Calculated results with some random noise added

| crystal | system | method | E_bind (Fermi energy at mid-gap, energy cost of separating the pair) [eV] |
|---|---|---|---|
| monoclinic gallium sesquioxide | Fe_{Ga}-H_{i} complex | approximate hybrid DFT (HSE06) | 0.13 |